Estimated by a model fitted to DFT

1. cubic Ge(111) grown on tetragonal AgLaOS(001): ML-r²SCAN+rVV10 work of separation 1.26 J/m²
2. tetragonal TaP(103) grown on hexagonal ZrB2(10-11): ML-r²SCAN+rVV10 work of separation 2.81 J/m²
3. P63/mmc Lu(10-10) on Fd-3m Ge(111): ML-r²SCAN+rVV10 (remark: this method failed a lab check: work of separation) work of separation 2.87 J/m²
4. Ti-terminated CaTiO3(010)/Pt(001) interface: ML-r²SCAN+rVV10 (remark: this method failed a lab check: a work of adhesion's change between two substrates) work of separation 1.38 J/m²
5. cubic FeNi3(100) grown on tetragonal Ba3SiO5(001): ML-r²SCAN+rVV10 (remark: this method failed a lab check: work of separation) work of separation 1.17 J/m²
6. Fm-3m Pt(110) on P213 PdGa(100): ML-r²SCAN+rVV10 work of separation 3.74 J/m²
7. bcc K(100) grown on orthorhombic La2TiO5(001): ML-r²SCAN+rVV10 (remark: this method failed a lab check: work of separation) work of separation 0.54 J/m²
8. tetragonal CuBSe2(101) grown on perovskite CaSnO3(001): ML-r²SCAN+rVV10 work of separation 1.32 J/m²
9. hexagonal Mn5Ge3(10-10) grown on cubic Rb2PbCl6(100): ML-r²SCAN+rVV10 (remark: this method failed a lab check: work of separation) work of separation 0.76 J/m²
10. cubic Laves phase PrPt2(111) grown on bcc Nb(111): ML-r²SCAN+rVV10 work of separation 3.64 J/m²
11. hexagonal LaGa2(10-11) grown on cubic MgAg(111): ML-r²SCAN+rVV10 work of separation 1.88 J/m²
12. monoclinic NbAs2(001) grown on TiSi2(001) [Cmcm]: ML-r²SCAN+rVV10 work of separation 2.73 J/m²
13. Ta(110) on Si-ended Mo3Si(110) (A15 structure): ML-r²SCAN+rVV10 (remark: this method has passed no lab check, and failed one on pairs that react) work of separation 4.31 J/m²
14. cubic TbHg(111) grown on tetragonal Mo3B2(100): ML-r²SCAN+rVV10 work of separation 3.49 J/m²
15. NaTaO3(001)/Y(0001) interface: ML-r²SCAN+rVV10 (remark: this method failed a lab check: a work of adhesion's change between two substrates) work of separation 1.92 J/m²
16. P63/mmc WB2(10-12) on Fm-3m ScSb(100): ML-r²SCAN+rVV10 work of separation 2.13 J/m²
17. Pm-3m AuZn(110) on C2/m SrBi2O4(100): ML-r²SCAN+rVV10 (remark: this method failed a lab check: work of separation) work of separation 0.72 J/m²
18. rhombohedral ScCl3(0001) grown on palmierite-type Ba3P2O8(0001): ML-r²SCAN+rVV10 work of separation 0.19 J/m²
19. P63/mcm Ti5Si3(10-10) on P-43m Cu3TaS4(100): ML-r²SCAN+rVV10 (remark: this method failed a lab check: work of separation) work of separation 2.43 J/m²
20. P4/mmm PdHg(101) on Fm-3m SnTe(110): ML-r²SCAN+rVV10 (remark: this method failed a lab check: work of separation) work of separation 1.01 J/m²
21. P42/nmc HfO2(001) on Fm-3m KI(100): ML-r²SCAN+rVV10 work of separation 0.41 J/m²
22. cubic Ba3SnO(100) grown on L21 Co2FeAl(100): ML-r²SCAN+rVV10 work of separation 2.29 J/m²
23. monoclinic TaAs2(10-1) grown on MoSi2-type TaNi2(001): ML-r²SCAN+rVV10 work of separation 2.89 J/m²
24. fluorite-type NiSi2(111) grown on cubic GaP(111)B: ML-r²SCAN+rVV10 (remark: this method failed a lab check: work of separation) work of separation 1.67 J/m²
25. monoclinic BiO2(100) grown on rhombohedral CdCN2(11-20): ML-r²SCAN+rVV10 work of separation 0.54 J/m²
26. tetragonal TiAl(110) grown on cubic LaZn(110): ML-r²SCAN+rVV10 work of separation 2.19 J/m²
27. cubic BAs(110) grown on cubic BaSnO3(110): ML-r²SCAN+rVV10 work of separation 2.22 J/m²
28. bcc W(110) grown on rhombohedral KLaS2(10-14): ML-r²SCAN+rVV10 (remark: this method failed a lab check: work of separation) work of separation 1.16 J/m²
29. Pnma TiSi(210) on P213 CoSi(100): ML-r²SCAN+rVV10 work of separation 3.08 J/m²
30. I41md NbP(101) on P4/mmm TaRu(111): ML-r²SCAN+rVV10 work of separation 3.99 J/m²
31. Sr-terminated SrZrO3(010)/NiAl(110) interface: ML-r²SCAN+rVV10 (remark: this method failed a lab check: a work of adhesion's change between two substrates) work of separation 1.08 J/m²
32. hexagonal AuSn(0001) grown on half-Heusler ZrCoBi(110): ML-r²SCAN+rVV10 (remark: this method failed a lab check: work of separation) work of separation 2.15 J/m²